Q: What does ML-r2SCAN+rVV10 give for Pd2GaAlSi4Ir4S6 (space group P21)?
A: The formation energy per atom is -0.7 eV per atom.

Q: What does ML-r2SCAN+rVV10 give for P4/mbm Nb3B2(100) on R-3m Ba3Sb2O8(01-12) (remark: this method failed a lab check)?
A: The ideal work of separation is 2.4 J/m².

Q: What does ML-r2SCAN, quasi-harmonic to first order give for WC (tungsten monocarbide) (space group P-6)?
A: The average linear CTE at 300 K (r2SCAN) is 3 ppm/K.

Q: What does ML-DFT-HSE06 give for ScGe3Te6 (space group P21/m)?
A: The estimated energy band gap is 0.0 eV.

Q: What does ML-r2SCAN+rVV10 give for ZrTi3Ni8N12 (space group P-3m1)?
A: The shear modulus μ is 88 GPa.

Q: What does ML-HSE06 on a learned potential's paths give for Cu migration by the vacancy mechanism in Cu3Al2CrO6 (space group C2/m) (charge: 3, path: the easiest)?
A: The diffusion energy barrier is 1.0 eV.

Task: estimate the ML-DFT-r2SCAN result for NaVO2(TeO4) (space group Pbcm).
Answer: estimated energy band gap 2.5 eV

Q: What does ML-DFT-r2SCAN give for CaBe8N6 (space group P1)?
A: The ε_inf is 4.5.